Surrogate-model predictions

| Crystal | System | Method | Remark | (+1/-1) level relative to the valence band maximum [eV] |
|---|---|---|---|---|
| baddeleyite-type HfO₂ | complex formed by interstitial Mn and the Hf vacancy | ML-estimated HSE | shallow levels aren't counted | 1.95 |